Machine-learning estimates, not calculations

| Formula | Functional | Remark | Work of separation [J/m²] |
|---|---|---|---|
| I4/mmm TiAl3(001) on Pnma GeSe(100) | ML-predicted r2SCAN+rVV10 | this method failed a lab check: work of separation | 1.56 |
| Pm-3m TmIn3(100) on R-3m NaTlO2(10-14) | ML-predicted r2SCAN+rVV10 | this method failed a lab check: work of separation | 1.9 |
| hexagonal zirconium monotelluride (10-11) on hexagonal Pd2Ge(11-21) | ML-predicted r2SCAN+rVV10 | - | 2.66 |
| cubic dirhodium phosphide (110) on cubic LiTl(110) | ML-predicted r2SCAN+rVV10 | - | 2.23 |
| I4/mmm Ba2ZrS4(001) on I23 Bi12GeO20(100) | ML-predicted r2SCAN+rVV10 | - | 0.7 |
| orthorhombic FeAl3Si2(001) on tetragonal gold(I) bromide (001) | ML-predicted r2SCAN+rVV10 | this method failed a lab check: work of separation | 1.6 |
| hexagonal zirconium monotelluride (10-10) on hexagonal LaGa2(0001) | ML-predicted r2SCAN+rVV10 | - | 1.91 |
| cubic copper(111) on monoclinic Ag2ZnSiS4(010) | ML-predicted r2SCAN+rVV10 | this method failed a lab check: work of separation | 1.19 |
| cubic cobalt(110) on orthorhombic zirconium disilicide (021) | ML-predicted r2SCAN+rVV10 | - | 4.06 |
| Fm-3m YSb(100) on P42/mnm TiO2(100) | ML-predicted r2SCAN+rVV10 | this method failed a lab check: work of separation | 1.21 |
| cubic YRh2(111) on trigonal praseodymium oxyselenide (0001) | ML-predicted r2SCAN+rVV10 | this method failed a lab check: work of separation | 1.74 |
| cubic hafnium dodecaboride (100) on cubic cesium hydride (100) | ML-predicted r2SCAN+rVV10 | this method failed a lab check: work of separation | 0.69 |
| monoclinic cobalt monogermanide (001) on tetragonal dinickel boride (211) | ML-predicted r2SCAN+rVV10 | - | 3.61 |
| Pt3Sn(111)–N-ended ditantalum nitride (−12−11) interface | ML-predicted r2SCAN+rVV10 | this method has passed no lab check, and failed one on pairs that react | 3.2 |
| hexagonal palladium silicide (11-21) on cubic aluminum(111) | ML-predicted r2SCAN+rVV10 | - | 2.69 |
| cobalt aluminide (110)–niobium carbide (001) interface | ML-predicted r2SCAN+rVV10 | this method has passed no lab check, and failed one on pairs that react | 2.67 |
| P-3m1 Pr2O2S(0001) on P63/mmc WSe2(0001) | ML-predicted r2SCAN+rVV10 | - | 0.35 |
| rhombohedral Pt3Te4(0001) on hexagonal rhodium monotelluride (10-10) | ML-predicted r2SCAN+rVV10 | - | 0.42 |
| tetragonal yttrium disilicide (103) on hexagonal molybdenum mononitride (11-20) | ML-predicted r2SCAN+rVV10 | - | 2.68 |
| tetragonal palladium sulfide (110) on cubic SiC2N4(110) | ML-predicted r2SCAN+rVV10 | - | 1.11 |
| cerium(111)–magnesium fluoride (101) interface | ML-predicted r2SCAN+rVV10 | this method failed a lab check: a work of adhesion's change between two substrates | 0.84 |
| cubic silicon(100) on cubic silver bromide (100) | ML-predicted r2SCAN+rVV10 | - | 1.22 |
| P6/mmm YSi2(10-10) on Fm-3m LiI(100) | ML-predicted r2SCAN+rVV10 | this method failed a lab check: work of separation | 0.26 |
| hexagonal titanium diboride (10-11) on cubic chromium nitride (100) | ML-predicted r2SCAN+rVV10 | this method failed a lab check: work of separation | 2.46 |